These calculated values have been blurred a little, so none is exact

polar orthorhombic HfO2, Sn(Hf) diffusing via V(Hf) in charge state -4 by approximate HSE06 (remark: The r2SCAN search in the smaller supercell gave a path whose top lies 0.5 eV above this path's highest saddle in that same cell; The r2SCAN search in 96 sites also met a path whose top is at only about 2.2 eV) → kinetic barrier to long-range diffusion (along [0 0 1]) 2.48 eV
wurtzite ZnO, missing oxygen atom beside copper on the zinc site by approximate HSE06 → defect-pair binding energy for Cu_Zn(0) + v_O(0) + e⁻ → Cu_Zn–v_O(-1) 0.92 eV
α-Al2O3, La_Al-Y_Al pair by approximate HSE06 (remark: some electrons of La_Al–Y_Al(-2) may be the host's own) → location of ε(-1/-2) above the valence band edge 8.11 eV
GeO2 [P42/mnm], In on Ge moving with a neighbouring V_Ge in the -5 charge state, rutile by approximate HSE06 (remark: The guest and the vacancy have formal charges of one sign, so they may repel, and be kept together only by the definition) → activation energy for migration (along [1 -1 0]) 2.31 eV